compound & symmetry & system & method & remark & result \\
\hline
Ta3Nb4Rh & P4/mmm & (110) surface & ML-r2SCAN meta-GGA & - & surface energy 2.44 J/m² \\
Ge18H33N3Se5 & P1 & - & ML-r2SCAN+rVV10 & - & electron effective mass 1.28 electron masses \\
monoclinic V$_2$Te$_2$O$_9$ & P2$_1$/c, monoclinic & Cr$_{V}$ & ML-r2SCAN with HSE06 band edges & further charges may be stable & transition level above valence band (+1/0) 1.19 eV \\
film of monoclinic NbAs$_2$ (20$\bar{1}$) on Y$_3$C$_2$ (001) (Pnma) & - & - & ML-r2SCAN+rVV10 & this method failed a lab check & work of separation 2.54 J/m² \\